Learned estimates of DFT results for possibly hypothetical materials.

According to an ML model of a dielectric-dependent hybrid with spin–orbit coupling, a PbSn₀.₂₅Zr₀.₇₅O₃/PbTiO₃ heterostructure grown on PbZr₀.₇₅Sn₀.₂₅O₃(001) (remark: this method failed a lab check) has a band offset CBM(second layer) − CBM(first layer) of -1.0 eV. At the ML-HSE level, substitutional bromine on the sulfur site in Ba₂TeS in R3̄m, No. 166 (remark: further charges may be stable) shows a donor level (1+/0) above Ev of 2.3 eV. According to ML-r²SCAN, amorphous silver-antimony-tellurium (30 at.% Ag, 24 at.% Sb and 46 at.% Te) (remark: a learned potential made the glass) has an ε(0) of 35. According to ML-r2SCAN with HSE06 band edges, ScAu on InAs(001) (remark: this method failed a lab check) has an electron barrier height of -0.6 eV. At the ML-HSE level, Ni₈Mo₉W₃O₄₀ in P4/nmm, No. 129 shows a clamped-ion dielectric permittivity ε(∞) of 4.8. According to ML-r2SCAN with HSE06 band edges, substitutional strontium on the silver site in BaAgAlF₆ in P312, No. 149 (remark: further charges may be stable) has a donor level (1+/0) above Ev of 4.5 eV. At the ML-r2SCAN+rVV10 level, Pa-3 PdAs2(110) on Pnma SrHfO3(010) (remark: this method failed a lab check) shows an ideal work of separation (W_sep) of 0.9 J m⁻². According to ML-HSE, Li₁₂Zr₂TiTe₄S₈ in C2, No. 5 has a clamped-ion dielectric permittivity ε(∞) of 5.3. At the ML-r²SCAN level, Na₅Au₃Hf₄O₁₂ in P6̄2m, No. 189 shows an estimated electronic band gap of 2.4 eV. According to ML-HSE, a vacant hydrogen site in NaBaSnH₃ in P6₃/mmc, No. 194 (remark: further charges may be stable) has an acceptor level (0/1-) above Ev of 1.3 eV. According to ML-r²SCAN, La₃Al₉AgAu in R3, No. 146 has a ΔEf of -0.5 eV/atom. At the ML-r2SCAN+rVV10 level, Ir(111) in contact with Mo₂C(101) (remark: this method failed a lab check) shows a separation work of 4.5 J m⁻².